Surrogate-model predictions for possibly hypothetical materials.

Q: What does ML-r²SCAN+rVV10 give for Hf<sub>2</sub>Be<sub>4</sub>BiAs<sub>3</sub>N<sub>4</sub>O<sub>8</sub> (Pc)?
A: The formation energy is -2.02 eV/atom.

Task: estimate the ML-HSE06 result for Zn<sub>2</sub>BeO<sub>3</sub> (P2<sub>1</sub>/c).
Answer: formation energy -1.92 eV/atom

Q: What does ML-r2SCAN give for Ac3Ir4Ga4 (Immm)?
A: The bulk modulus B is 110 GPa.

Q: What does ML-r²SCAN with HSE06 band edges give for a P<sub>Al</sub> center in Ba<sub>3</sub>Al<sub>2</sub>P<sub>4</sub> (C2/c) (at the defect's most favorable μ limit) (remark: further charges may be stable)?
A: The formation energy with the Fermi level at midgap is 1.25 eV.

Task: estimate the ML-r²SCAN+rVV10 result for Rb3AlBi2 (Ibam).
Answer: effective mass of a hole (m*<sub>h</sub>) 1.38 m₀

Task: estimate the ML model of a dielectric-dependent hybrid with spin–orbit coupling result for the junction between PbSnO<sub>3</sub> and CaSnO<sub>3</sub>, coherently strained to (001)-oriented BiScO<sub>3</sub> (remark: this method failed a lab check).
Answer: valence band offset E<sub>v</sub>(first layer) − E<sub>v</sub>(second layer) 1.25 eV

Task: estimate the ML-r2SCAN result for sodium stannate (Na<sub>2</sub>SnO<sub>3</sub>) (C2/c).
Answer: clamped-ion dielectric permittivity ε(∞) 3.20

Q: What does ML-r2SCAN give for Mg2Be4Si3P8 (I4/mmm) (at 300 K)?
A: The isotopically pure κ<sub>ph</sub> is 15.4 W/m·K.

Task: estimate the ML-r2SCAN result for Ta in the Rh matrix (T = 450 K).
Answer: grain boundary segregation free energy -0.20 eV

Q: What does ML-r²SCAN with HSE06 band edges give for the TaPt<sub>3</sub>/α-Ga<sub>2</sub>O<sub>3</sub>(0001) metal-semiconductor junction (remark: this method failed a lab check)?
A: The Schottky barrier Φ<sub>n</sub> is 0.94 eV.

Q: What does ML-r²SCAN with HSE06 band edges give for TiGa3 on CdSe(0001) (remark: this method failed a lab check)?
A: The Schottky barrier Φ<sub>n</sub> is -0.34 eV.

Task: estimate the ML-HSE06 with spin–orbit coupling result for the junction between ZnS<sub>0.3125</sub>Se<sub>0.1875</sub>Te<sub>0.5</sub> and AlAs<sub>0.6875</sub>P<sub>0.0625</sub>Sb<sub>0.25</sub>, coherently strained to (001)-oriented GaAs (remark: this method failed a lab check).
Answer: valence band offset E<sub>v</sub>(first layer) − E<sub>v</sub>(second layer) -0.33 eV

Task: estimate the ML-r²SCAN+rVV10 result for C12H18Br4 (Cc).
Answer: conduction-band effective mass 4.3 m₀

Q: What does ML-r²SCAN+rVV10 with HSE06 band edges give for an Ar(111)/BaAl<sub>2</sub>O<sub>4</sub>(0001) stack, lattice match 2?
A: The valence band offset E<sub>v</sub>(film) − E<sub>v</sub>(substrate) is -4.28 eV.

Q: What does ML-r2SCAN give for AlSiO<sub>2</sub>N (Cc) (absolute temperature 300 K)?
A: The isotopically pure κ<sub>ph</sub> is 37 W/m·K.

Task: estimate the ML-r2SCAN result for Tl<sub>2</sub>Si<sub>2</sub>Se<sub>5</sub> (Cmcm).
Answer: clamped-ion dielectric permittivity ε(∞) 6.37

Task: estimate the ML-r²SCAN+U result for Li<sub>4</sub>Fe<sub>3</sub>CrO<sub>8</sub> (Pmma).
Answer: formation energy -2.05 eV/atom

Task: estimate the ML-RPBE result for the BiGeS<sub>4</sub> (001) surface (P-1).
Answer: energy of nitrogen adsorption with the revised Perdew–Burke–Ernzerhof (RPBE) functional 2.12 eV

Task: estimate the ML-r2SCAN result for CdMg(PO<sub>4</sub>)F (C2/c).
Answer: average lattice thermal conductivity κ<sub>L</sub> at 300 K without isotope scattering (Boltzmann transport equation, r2SCAN) 2.41 W/m·K

Q: What does ML-r2SCAN give for YScWO6 (P-31c)?
A: The static dielectric constant ε<sub>0</sub> is 29.0.

Q: What does ML-r²SCAN+rVV10 give for a (010)-oriented surface of TiO(SO<sub>3</sub>) (Pna2<sub>1</sub>)?
A: The ionization potential (IP) is 7.48 eV.

Task: estimate the ML-r2SCAN result for non-crystalline Si<sub>27.8</sub>Hf<sub>6.1</sub>O<sub>62.8</sub>N<sub>3.3</sub> (remark: a learned potential made the glass).
Answer: static dielectric constant 5.45

Task: estimate the ML-r2SCAN result for the Mo<sub>2</sub>B/Si(111) metal-semiconductor junction.
Answer: specific interface energy γ<sub>i</sub> 1.17 J m⁻²

Task: estimate the ML-r2SCAN result for LiVO<sub>2</sub>(SO<sub>4</sub>)·3H<sub>2</sub>O (P2<sub>1</sub>).
Answer: conduction-band effective mass 7.3 m₀